Machine-learning estimates, not calculations

Q: What does ML-estimated DFT-HSE06 give for Cl on As's site next to S on As's site in zinc-blende GaAs (F-43m)?
A: The E_b (positive means attraction) for Fermi energy at the valence band edge is -0.45 eV.

Task: estimate the ML-DFT-HSE06 result for a magnesium atom occupying a tin lattice site neighboring a carbon atom occupying an oxygen lattice site (MgSn–CO) in rutile SnO2.
Answer: E_b (positive means attraction) for Fermi energy at the conduction band edge 1.51 eV

Q: What does ML-predicted DFT-HSE06 give for nitrogen in an interstitial position neighboring a phosphorus atom occupying a magnesium lattice site (N_i–P_Mg) in MgO?
A: The E_b (positive means attraction) for P_Mg (q = +3) + N_i (q = +1) → (P_Mg–N_i) (q = +4) is -0.22 eV.

Task: estimate the surrogate DFT-HSE06 result for O on Hf's site next to interstitial H in HfO2 (Pca21).
Answer: E_b (positive means attraction) for O_Hf (q = -5) + H_i (q = -1) → (O_Hf–H_i) (q = -6) 0.74 eV

Q: What does surrogate DFT-HSE06 give for oxygen in an interstitial position neighboring a selenium atom occupying a fluorine lattice site (O_i–Se_F) in CaF2 (Fm-3m, cubic)?
A: The E_b (positive means attraction) for Se_F (q = +3) + O_i (q = 0) → (Se_F–O_i) (q = +3) is 1.88 eV.

Task: estimate the estimated DFT-HSE06 result for a zirconium atom occupying a gallium lattice site neighboring a scandium atom occupying a gallium lattice site (ZrGa–ScGa) in β-Ga2O3 (C2/m, monoclinic).
Answer: E_b (positive means attraction) for neutral pair from neutral constituents 0.08 eV

Q: What does surrogate DFT-HSE06 give for chromium in an interstitial position neighboring a lithium atom occupying a tungsten lattice site (Cr_i–Li_W) in 2H-WSe2 (P63/mmc, hexagonal)?
A: The E_b (positive means attraction) for Fermi energy at the valence band edge is 1.64 eV.

Q: What does surrogate DFT-HSE06 give for nitrogen in an interstitial position neighboring potassium in an interstitial position (N_i–K_i) in ZnO?
A: The E_b (positive means attraction) for Fermi energy at the conduction band edge is 1.02 eV.

Q: What does estimated DFT-HSE06 give for sodium in an interstitial position neighboring a cadmium atom occupying a gallium lattice site (Na_i–Cd_Ga) in GaN?
A: The E_b (positive means attraction) for Cd_Ga (q = -1) + Na_i (q = +1) → (Cd_Ga–Na_i) (q = 0) is 0.63 eV.

Task: estimate the ML-DFT-HSE06 result for a vacancy of Si next to interstitial Cr in 4H-SiC (P63mc).
Answer: E_b (positive means attraction) for neutral pair from neutral constituents 5.35 eV

Task: estimate the ML-DFT-HSE06 result for a scandium atom occupying a tungsten lattice site neighboring a gallium atom occupying a tungsten lattice site (ScW–GaW) in 2H-WS2 (P63/mmc, hexagonal).
Answer: E_b (positive means attraction) for Ga_W (q = 0) + Sc_W (q = -1) → (Ga_W–Sc_W) (q = -1) 0.37 eV

Task: estimate the ML-DFT-HSE06 result for a silicon atom occupying an aluminum lattice site neighboring an arsenic atom occupying an aluminum lattice site (SiAl–AsAl) in AlN.
Answer: E_b (positive means attraction) for As_Al (q = 0) + Si_Al (q = +1) → (As_Al–Si_Al) (q = +1) 0.25 eV

Q: What does surrogate DFT-HSE06 give for iron in an interstitial position neighboring an arsenic atom occupying a silicon lattice site (Fe_i–As_Si) in α-quartz SiO2 (P3221, trigonal)?
A: The E_b (positive means attraction) for Fermi energy at mid-gap is 1.29 eV.

Q: What does ML-DFT-HSE06 give for chlorine in an interstitial position neighboring boron on a lattice site (Cl_i–B_Si) in Si?
A: The E_b (positive means attraction) for neutral pair from neutral constituents is 1.84 eV.

Task: estimate the ML-estimated DFT-HSE06 result for Ti on Zr's site next to interstitial Ni in monoclinic ZrO2 (P21/c).
Answer: E_b (positive means attraction) for Ti_Zr (q = 0) + Ni_i (q = +1) → (Ti_Zr–Ni_i) (q = +1) 0.39 eV

Task: estimate the estimated DFT-HSE06 result for As on Sr's site next to In on Ti's site in tetragonal SrTiO3 (I4/mcm).
Answer: E_b (positive means attraction) for Fermi level at the host's own trapped hole's level 0.24 eV